Estimates, from a fitted model

# ML-estimated band gap [eV]; ML-estimated Debye temperature [K]; ML-estimated mean atomic volume [Å³ per atom]; ML-estimated thermal conductivity λ [W/(m K)]; ML-estimated tensile modulus [GPa]
Zr3H12C2N6Cl14, 4.17, 219, 17.33, 1.3, 19.3
GeO$_8$SrV$_2$, 2.91, 422, 13.55, 2.8, 100
InC$_2$H$_6$TeCl$_3$ (Pbcm, orthorhombic), 2.90, 169, 16.75, 1.0, 12.9
Cd$_{0.13}$Zn$_{0.87}$Se (F$\bar{4}$3m, cubic), 2.47, 257, 23.4, 4.6, 70
Li$_2$Mg$_3$Se$_8$Si$_2$, 3.34, 262, 22.6, 1.4, 54
B$_{11}$Li$_6$Rb$_5$S$_{22}$, 3.57, 230, 22.4, 2.0, 23.7
Mg$_{0.64}$Ca$_{0.36}$Se, 3.99, 332, 22.7, 3.2, 89
RbLi2(OH)3, 5.93, 357, 10.72, 1.9, 41.5
InSb$_4$Sr$_2$Ta, 0.54, 180, 30.6, 1.3, 46.6
GeMgO$_4$Pd, 2.27, 491, 11.29, 5.6, 167
CdGaSSb, 1.11, 232, 26.5, 4.4, 63
NaBrO2F2 (Pca21), 5.15, 251, 15.32, 1.0, 29.5
K$_{1.7}$ZnAg$_{0.3}$S$_2$O$_8$, 4.23, 335, 14.42, 1.4, 48.0
KMnSe$_4$, 1.52, 168, 28.0, 1.1, 23.7
EuNaO$_6$P$_2$, 3.11, 397, 13.59, 2.5, 84
PtSe$_3$, 0.86, 212, 21.3, 2.9, 68
Cu0.88Ag0.1Ga0.1In0.9Te2 (I-42d), 0.99, 193, 29.6, 2.4, 51
K$_{0.02}$Cs$_{1.98}$Te, 3.42, 104, 50.6, 0.74, 13.5
Rb2Al2Si3S10, 3.95, 258, 24.8, 1.3, 33.6
LiSmTe$_2$, 1.62, 198, 29.4, 1.3, 49.3
Bi$_{24}$O$_{41}$P, 3.09, 225, 16.12, 1.0, 72
LuNi$_6$S$_8$ (R$\bar{3}$, rhombohedral), 0.45, 342, 15.58, 3.2, 116
GaAs$_{0.73}$P$_{0.27}$, 1.74, 364, 21.9, 14, 119
CuO3 (I41/a), 1.80, 332, 11.88, 7.7, 65
MgN$_4$Sb$_2$, 2.12, 382, 14.35, 10, 119
Nd$_{9.7}$Pr$_{0.3}$Se$_{14}$O, 1.97, 236, 25.2, 1.0, 83
Li$_{1.8}$Na$_{0.2}$GeO$_3$, 5.59, 524, 11.12, 3.9, 94
CsHgO$_3$Yb (Cmcm, orthorhombic), 3.44, 214, 18.40, 1.8, 70
CsIn0.69W1.31O6, 4.41, 225, 19.44, 1.9, 48.5
O$_7$Pt$_2$Sr$_3$, 1.86, 346, 13.53, 3.0, 141
Cs$_3$Te$_3$Tm, 2.53, 109, 46.7, 0.54, 17.8
K$_{0.01}$Rb$_{0.99}$ClO$_3$, 7.75, 217, 17.73, 1.1, 21.8